Estimated by a model fitted to DFT

ML-estimated r2SCAN+rVV10 gives Im-3m Mo(110) on Cmcm Pd3S(001) a work of separation (WoS) of 3.56 J m-2.
ML-estimated r2SCAN+rVV10 predicts that the interface between Li (110) and ZnWO$_{4}$ (010) (remark: this method failed a lab check: a work of adhesion's change between two substrates) has an interfacial cleavage energy of 1.81 J m-2.
ML-estimated r2SCAN+rVV10 predicts that Pm-3m LuMg(100) on I41md TaP(103) has a work of separation (WoS) of 3.07 J m-2.
ML-estimated r2SCAN+rVV10 gives Ta (110) with a Hf (0001) overlayer a work of separation (WoS) of 4.32 J m-2.